Estimates, from a fitted model

For each compound: ML-estimated Debye temperature [kelvin]; ML-estimated bulk modulus [GPa]; ML-estimated polycrystalline shear modulus [GPa]; ML-estimated heat conductivity [W/(m K)]; ML-estimated linear thermal expansion coefficient [×10⁻⁶ K⁻¹]
TiAlCr2H2, 580 134 88 6.5 12
As1 Sb1 Sr1 (space group P-6m2, #187), 220 39.6 22.8 1.17 15
Ba1 La1 S6 Sn2, 260 51 26.9 0.71 14
In2 Ni1 (space group Fm-3m, #225), 270 93 38.5 113 16
Na2MgSn0.2Si0.8, 340 30.3 17.6 1.59 28
Ni2 Sb1 (space group P4/nmm, #129), 320 146 53 32.1 14
Ir4 O11 Sm4, 350 198 70 4.81 7.6
Gd0.5Ti0.5Pd3B0.35 (space group Pm-3m), 290 164 59 19.8 13